Crystal	Symmetry	Case	Functional	Remark	Result
monoclinic BaRu₂O₈	C2/m, #12	neutral O monovacancy (V_{O}), O-rich regime	ML-r²SCAN	-	formation energy 0.5 eV
orthorhombic HgZn₂Te₂Se	Cmc2₁, #36	-	ML-r2SCAN+rVV10	-	bulk modulus 53 GPa
tetragonal Fe₁₃Pd₂Ru₄Si	P4/m, #83	neutral Ru monovacancy (V_{Ru}), Ru-rich regime	ML-r²SCAN	-	formation energy 1.5 eV
a-Zr₀.₆Ta₀.₄O₁.₁₆B₀.₂₉/1L MoS₂ stack	-	-	ML-r2SCAN with hybrid band edges	a learned potential made the glass; this method failed a lab check	electron barrier 1.7 eV
Mg2Cu on β-Ga2O3(100)	-	-	ML-r2SCAN with HSE06 band edges	this method failed a lab check	electron barrier 0.1 eV
tetragonal trirubidium heptaphosphide(110) surface	P4₁, #76	-	ML-r²SCAN	-	ionization potential 3.8 eV
TlCdBrF2	Imm2	-	ML-r2SCAN+rVV10	-	electron effective mass 0.6 m_e
triclinic KSc₃TiMoWO₁₃	P1, #1	-	ML-r2SCAN and r2SCAN+rVV10	-	static dielectric constant 17